Approximate values: calculated results with some random noise added.

Applied to the vacancy–Hf complex (VO–HfGa) in beta-Ga2O3 (C2/m), approximate PBE0 gives the pair binding energy ((Hf(Ga)-V(O))⁺ from Hf(Ga)⁺ + V(O)⁰, positive if bound) as -0.6 eV.
Here the pair binding energy (Fermi level in the middle of the gap, positive if bound) for Al on Mg's site next to Al on Mg's site in MgO (Fm-3m) is given by approximate HSE06 as about -0.7 eV.
Checked the approximate HSE06 pair binding energy ((Hf(La)-Sr(La))⁰ from Hf(La)⁺ + Sr(La)⁻, positive if bound) for the Sr–Hf complex (SrLa–HfLa) in hexagonal La2O3 (P-3m1) and got about 0.45 eV.
Checked the approximate PBE0 pair binding energy ((Ga(Al)-Zr(Al))⁺ from Ga(Al)⁰ + Zr(Al)⁺, positive if bound) for Ga on Al's site next to Zr on Al's site in α-Al2O3 (R-3c) and got about -0.14 eV.
In the case of the Ca–Al complex (CaY–AlY) in cubic Y2O3 (Ia-3), the pair binding energy ((Al(Y)-Ca(Y))⁰ from Al(Y)⁺ + Ca(Y)⁻, positive if bound) from approximate PBE0 is about 0.59 eV.
Modelling the F–Ti complex (F(i)–Ti(Hf)) in baddeleyite-type HfO2 (remark: Ti_Hf–F_i can rearrange into a lower defect; F_i can rearrange into a lower defect) with approximate PBE0, one finds that the pair binding energy ((Ti(Hf)-F(i))³⁻ from Ti(Hf)²⁻ + F(i)⁻, positive if bound) is about -0.07 eV.
Evaluating the pair binding energy ((Ta(Zr)-Y(Zr))⁺ from Ta(Zr)⁺ + Y(Zr)⁰, positive if bound) for the Y–Ta complex (YZr–TaZr) in monoclinic ZrO2 (P21/c) with approximate PBE0 gives about 0.11 eV.
The approximate r2SCAN number for the pair binding energy ((Sn(Ga)-V(O))³⁺ from Sn(Ga)⁺ + V(O)²⁺, positive if bound) of Sn on Ga's site next to a vacancy of O in InGaZnO4 (P2/m, an ordered alloy) is -1.73 eV.
Approximate PBE0 puts the pair binding energy ((Be(Al)-Y(Al))⁺ from Be(Al)⁰ + Y(Al)⁺, positive if bound) for the Y–Be complex (YAl–BeAl) in AlN (remark: the host may rearrange around Be_Al–Y_Al(+1)) at 0.56 eV.
For the pair binding energy ((Al(Si)-P(Si))²⁻ from Al(Si)⁻ + P(Si)⁻, positive if bound) for the P–Al complex (PSi–AlSi) in hafnon (HfSiO4) (remark: Al_Si–P_Si(-2) has rearranged away from the named sites), the approximate PBE0 value is about -0.08 eV.
Approximate r2SCAN | the H–Sn complex (H(i)–Sn(In)) in CuAu-I ordered InGaAs2 (P-4m2, chemically ordered alloy) | pair binding energy ((Sn(In)-H(i))²⁺ from Sn(In)⁺ + H(i)⁺, positive if bound) | about -0.23 eV
For the Ti–N complex (TiHf–NO) in zircon-type HfSiO4, we find the approximate r2SCAN pair binding energy ((N(O)-Ti(Hf))⁰ from N(O)⁰ + Ti(Hf)⁰, positive if bound) to be 0.13 eV.
Density functional theory with approximate PBE0 puts the pair binding energy ((Ga(Al)-Mg(Al))³⁻ from Ga(Al)²⁻ + Mg(Al)⁻, positive if bound) for the Mg–Ga complex (MgAl–GaAl) in sapphire (Al2O3) (remark: some electrons of Ga_Al–Mg_Al(-3) may be the host's own; some electrons of Ga_Al(-2) may be the host's own) at about -0.5 eV.
The entry for the Y–F complex (YHf–FO) in monoclinic HfO2 (P21/c) records the approximate r2SCAN pair binding energy ((F(O)-Y(Hf))⁰ from F(O)⁺ + Y(Hf)⁻, positive if bound) as 0.3 eV.
In this work, the pair binding energy ((Be(Al)-Si(Al))⁰ from Be(Al)⁻ + Si(Al)⁺, positive if bound) for the Si–Be complex (SiAl–BeAl) in AlAs at the approximate r2SCAN level is about 0.0 eV.
Within approximate HSE06, the pair binding energy ((S(O)-Zn(Ga))⁵⁺ from S(O)⁴⁺ + Zn(Ga)⁺, positive if bound) for the Zn–S complex (ZnGa–SO) in β-Ga2O3 (remark: S_O–Zn_Ga(+5) can rearrange into a lower defect; S_O–Zn_Ga(+5) has rearranged away from the named sites; S_O–Zn_Ga(+5) may not be converged; the host may rearrange around S_O–Zn_Ga(+5); S_O(+4) may not be converged; the host may rearrange around S_O(+4)) comes to 2.84 eV.
In approximate HSE06, the pair binding energy (Fermi level at the valence band maximum, positive if bound) associated with the Sb–S complex (SbGe–SGe) in Ge is about 0.20 eV.
